Surrogate-model predictions

ML-predicted DFT-r2SCAN run on monoclinic hafnium oxide (space group P21/c), diffusion of interstitial N, q=+1 finished: migration barrier = 2.3 eV
ML-DFT-HSE06 run on diamond cubic silicon (space group Fd-3m), Cr(i)–Pt(Si) center (remark: shallow levels aren't counted) finished: (1+/0) donor level above the valence band = 0.36 eV
ML-predicted DFT-HSE06 run on monoclinic ZrO2 (space group P21/c), Si on Zr's site next to interstitial Be (remark: shallow levels aren't counted) finished: (2+/0) transition level above the valence band = 3.95 eV
ML-DFT-HSE06 run on α-alumina (space group R-3c), Zr(Al)–In(Al) center (remark: shallow levels aren't counted) finished: (0/1−) acceptor level below the conduction band = 1.57 eV
ML-estimated DFT-HSE06 run on wurtzite GaN (space group P63mc), Ge on Ga's site next to interstitial Co (remark: shallow levels aren't counted) finished: (2+/0) transition level below the conduction band = 0.09 eV
ML-estimated DFT-HSE06 run on GaAs (space group F-43m), Fe migration by the vacancy mechanism, zinc-blende, on Ga's site, paired with a vacancy of Ga, charge -3 finished: migration barrier = 2.04 eV
estimated DFT-r2SCAN run on fluorite-type calcium fluoride (space group Fm-3m), diffusion of interstitial Ge, q=+2 finished: migration barrier = 1.68 eV
estimated DFT-HSE06 run on 3C-SiC (space group F-43m), B on C's site next to In on Si's site (remark: shallow levels aren't counted) finished: (1−/2−) double acceptor level above the valence band = 2.15 eV
surrogate DFT-HSE06 run on alpha-germanium, Zn(Ge)–Te(Ge) center finished: association energy for (Te(Ge)-Zn(Ge))^0 from Te(Ge)^2+ + Zn(Ge)^2- (positive if bound) = 1.45 eV
ML-predicted DFT-HSE06 run on molybdenite (molybdenum disulfide) (space group P63/mmc), Sr(Mo)–In(Mo) center finished: association energy for EF at the CBM (positive if bound) = -1.1 eV
ML-DFT-r2SCAN run on rhombohedral lithium tantalate (space group R3c), diffusion of interstitial Fe, q=0 finished: migration barrier = 0.76 eV
ML-predicted DFT-HSE06 run on rutile germanium dioxide, Se(O)–N(O) center (remark: shallow levels aren't counted) finished: (0/1−) acceptor level below the conduction band = 1.42 eV
estimated DFT-HSE06 run on beta-Ga2O3 (space group C2/m), Mn on Ga's site next to interstitial O (remark: shallow levels aren't counted) finished: (2+/1+) double donor level above the valence band = 1.05 eV
ML-predicted DFT-HSE06 run on α-quartz SiO2 (space group P3221), vacancy of Si next to interstitial H finished: association energy for (Va(Si)-H(i))^1+ from Va(Si)^0 + H(i)^1+ (positive if bound) = 1.47 eV
ML-predicted DFT-HSE06 run on 2H-tungsten diselenide (space group P63/mmc), Ti(W)–Lu(W) center (remark: shallow levels aren't counted) finished: acceptor ionization energy (0/1−) = 0.26 eV
ML-predicted DFT-HSE06 run on bixbyite indium oxide (space group Ia-3), O(i)–C(In) center finished: association energy for (C(In)-O(i))^1- from C(In)^1+ + O(i)^2- (positive if bound) = 2.11 eV
surrogate DFT-HSE06 run on zircon-type hafnium silicate, F(i)–Zn(Hf) center (remark: shallow levels aren't counted) finished: (1−/2−) double acceptor level above the valence band = 2.11 eV
ML-predicted DFT-HSE06 run on IGZO (space group P2/m), Li(Zn)–Ca(In) center, ordered alloy (remark: shallow levels aren't counted) finished: (1+/0) donor level above the valence band = 0.33 eV
surrogate DFT-HSE06 run on wurtzite aluminum nitride, C(i)–Sc(Al) center (remark: shallow levels aren't counted) finished: (1−/2−) double acceptor level below the conduction band = 1.79 eV
ML-DFT-HSE06 run on ordered Hf0.5Zr0.5O2 (space group Pc), Va(Zr)–N(O) center, ordered alloy finished: association energy for (N(O)-Va(Zr))^0 from N(O)^1+ + Va(Zr)^1- (positive if bound) = 4.45 eV
estimated DFT-r2SCAN run on cuprite cuprous oxide (space group Pn-3m), diffusion of interstitial Ge, q=+4 finished: migration barrier = 0.99 eV
ML-estimated DFT-HSE06 run on carbon (space group Fd-3m), Na(i)–Sn(C) center (remark: shallow levels aren't counted) finished: (1+/1−) transition level above the valence band = 5.09 eV
ML-estimated DFT-HSE06 run on CuAu-I ordered In0.5Ga0.5As (space group P-4m2), Va(As)–Re(In) center, ordered alloy finished: association energy for (Re(In)-Va(As))^1+ from Re(In)^0 + Va(As)^1+ (positive if bound) = 0.34 eV
estimated DFT-r2SCAN run on anatase titanium dioxide (space group I41/amd), Be–vacancy pair moving on the Ti sublattice, q=-6 finished: migration barrier = 1.89 eV